Machine-learning estimates, not calculations

formula; method; remark; interface separation energy [J/m²]
film of tetragonal Ti5Te4(110) on orthorhombic InSbS3(001); surrogate r2SCAN+rVV10; this method failed a lab check: work of separation; 0.53